# Learned estimates of DFT results for known or invented materials

melt-quenched amorphous (HfO2)0.593(SiO2)0.19(SrO)0.159(B2O3)0.058 / ML-r2SCAN+rVV10 (remark: a learned potential made the glass) / ρ: 6.64 g cm⁻³
melt-quenched amorphous (ZrO2)0.889(P2O5)0.111 / ML-r2SCAN+rVV10 (remark: a learned potential made the glass) / ρ: 4.82 g cm⁻³
melt-quenched amorphous Si0.68Mg0.32O0.67N0.67 / ML-r2SCAN+rVV10 (remark: a learned potential made the glass) / ρ: 2.86 g cm⁻³
amorphous Al oxynitride with 26% N / ML-r2SCAN+rVV10 (remark: a learned potential made the glass) / ρ: 3.11 g cm⁻³
amorphous Si59Hf27Zr8Mg6 oxide / ML-r2SCAN+rVV10 (remark: a learned potential made the glass) / ρ: 4.32 g cm⁻³
melt-quenched amorphous (BaO)0.45(TiO2)0.35(ZnO)0.2 / ML-r2SCAN+rVV10 (remark: a learned potential made the glass) / ρ: 4.91 g cm⁻³
melt-quenched amorphous (HfO2)0.519(Al2O3)0.235(ZrO2)0.247 / ML-r2SCAN+rVV10 (remark: a learned potential made the glass) / ρ: 6.68 g cm⁻³
amorphous Al61Se39 oxide / ML-r2SCAN+rVV10 (remark: a learned potential made the glass) / ρ: 3.67 g cm⁻³
melt-quenched amorphous W57Zr11B18N14 (at.%) / ML-r²SCAN (remark: a learned potential made the glass) / ρ: 14.47 g cm⁻³
melt-quenched amorphous Ge26Te19S55 (at.%) / ML-r2SCAN+rVV10 (remark: a learned potential made the glass) / ρ: 3.36 g cm⁻³
amorphous Hf64Ba36 oxynitride with 34% N / ML-r2SCAN+rVV10 (remark: a learned potential made the glass) / ρ: 7.72 g cm⁻³
amorphous La40Si41Zr19 oxide / ML-r2SCAN+rVV10 (remark: a learned potential made the glass) / ρ: 4.75 g cm⁻³
melt-quenched amorphous Si0.53Hf0.47O0.92N0.72 / ML-r2SCAN+rVV10 (remark: a learned potential made the glass) / ρ: 6.25 g cm⁻³
melt-quenched amorphous (B2O3)0.537(La2O3)0.269(SiO2)0.148(Bi2O3)0.046 / ML-r2SCAN+rVV10 (remark: a learned potential made the glass) / ρ: 4.26 g cm⁻³
amorphous Ta37Zr24Hf23Ga16 oxide / ML-r2SCAN+rVV10 (remark: a learned potential made the glass) / ρ: 7.30 g cm⁻³
melt-quenched amorphous In10Ge24S66 (at.%) / ML-r2SCAN+rVV10 (remark: a learned potential made the glass) / ρ: 3.10 g cm⁻³
melt-quenched amorphous (WO3)0.74(SnO2)0.26 / ML-r2SCAN+rVV10 (remark: a learned potential made the glass) / ρ: 5.68 g cm⁻³
melt-quenched amorphous (SnO2)0.49(ZrO2)0.37(MgO)0.14 / ML-r2SCAN+rVV10 (remark: a learned potential made the glass) / ρ: 5.80 g cm⁻³
melt-quenched amorphous Si0.69B0.31O1.58N0.18 / ML-r2SCAN+rVV10 (remark: a learned potential made the glass) / ρ: 2.15 g cm⁻³
melt-quenched amorphous (Ga2O3)0.561(In2O3)0.308(WO3)0.131 / ML-r2SCAN+rVV10 (remark: a learned potential made the glass) / ρ: 6.00 g cm⁻³
amorphous Ni36Hf27Si25Ti12 oxide / ML-r2SCAN+rVV10 (remark: a learned potential made the glass) / ρ: 5.71 g cm⁻³
melt-quenched amorphous (TiO2)0.84(ZnO)0.16 / ML-r2SCAN+rVV10 (remark: a learned potential made the glass) / ρ: 4.14 g cm⁻³
melt-quenched amorphous Mg0.53Hf0.47O0.45N0.68 / ML-r2SCAN+rVV10 (remark: a learned potential made the glass) / ρ: 6.90 g cm⁻³
amorphous Si60P21Ti19 oxide / ML-r2SCAN+rVV10 (remark: a learned potential made the glass) / ρ: 2.46 g cm⁻³
melt-quenched amorphous SiO2–TiO2–ZrO2 (60 mol% SiO2, 28 mol% TiO2, 12 mol% ZrO2) / ML-r2SCAN+rVV10 (remark: a learned potential made the glass) / ρ: 2.89 g cm⁻³
a-Fe75Mo8B17 (at.%) / ML-r²SCAN (remark: a learned potential made the glass) / ρ: 7.69 g cm⁻³
amorphous Sb5Te65Ge30 / ML-r2SCAN+rVV10 (remark: a learned potential made the glass) / ρ: 5.49 g cm⁻³
melt-quenched amorphous Co51W9B40 (at.%) / ML-r²SCAN (remark: a learned potential made the glass) / ρ: 9.39 g cm⁻³
a-Fe70Si20P10 / ML-r²SCAN (remark: a learned potential made the glass) / ρ: 6.76 g cm⁻³
melt-quenched amorphous (Al2O3)0.307(HfO2)0.484(SrO)0.209 / ML-r2SCAN+rVV10 (remark: a learned potential made the glass) / ρ: 5.94 g cm⁻³
melt-quenched amorphous (MgO)0.671(Al2O3)0.266(GeO2)0.063 / ML-r2SCAN+rVV10 (remark: a learned potential made the glass) / ρ: 3.14 g cm⁻³
amorphous Hf50Lu50 oxynitride with 79% N / ML-r2SCAN+rVV10 (remark: a learned potential made the glass) / ρ: 10.14 g cm⁻³